According to ML-r²SCAN with HSE06 band edges, the hydrogen interstitial in Al₄BaS₇ (space group Pmn2₁) (at the chemical potential limit most favorable to the defect) (remark: further charges may be stable) has a defect formation energy at mid-gap of 1.43 eV. At the ML-r²SCAN with hybrid band edges level, a ML WSe₂ channel with an amorphous Al₀.₈In₀.₂O₁.₅ dielectric (remark: a learned potential made the glass; this method failed a lab check) shows a conduction band offset (CBO, Al₀.₈In₀.₂O₁.₅ relative to WSe₂) of 0.16 eV. According to an ML model of a dielectric-dependent hybrid + SOC, the BiScO₃/PbSnO₃ heterojunction (substrate: LaInO₃(001)) (remark: this method failed a lab check) has a barrier height for electrons going from BiScO₃ to PbSnO₃ of -0.50 eV. According to ML-r²SCAN, Nb₃MgPr₂ (space group Fmmm) has an intraband plasma frequency of 3.11 eV. At the ML-r²SCAN+U level, RuNiLi₄O₆ (space group C2) shows a formation energy of -1.72 eV/atom. According to ML-HSEsol, SrEu5Mn2Br16 (space group Cm) has a formation energy of -2.03 eV/atom. At the ML-r²SCAN+rVV10 level, amorphous Zn53Sr19La17P11 oxide (remark: a learned potential made the glass) shows a ρ of 5.18 g/cc. At the ML-r²SCAN+rVV10 with HSE06 band edges level, a film of ScRh₃(110) on BiAlO₃(112̄0) (remark: this method failed a lab check) shows an n-type SBH of 1.12 eV. At the ML-r²SCAN+D3 level, amorphous Ga–Ge–S (9 at.% Ga, 39 at.% Ge and 52 at.% S) (remark: a learned potential made the glass) shows an energy of formation (E_form) of -0.27 eV/atom. At the ML model of the study of adsorption in HSE06 (starting from r²SCAN's structures) level, the (100) surface of LaO (space group Fm-3m) shows an adsorption energy E_ads of CO calculated with the HSE06 hybrid functional of -1.05 eV. At the ML-HSE level, Y₃B₂O₆F₃ (space group C2/c) shows an ε_∞ of 2.97. At the ML-r²SCAN with HSE06's shift level, amorphous AlBaOx (Al:Ba = 66:34) (remark: a learned potential made the glass; this method failed a lab check) shows a predicted Tauc optical gap of 5.27 eV.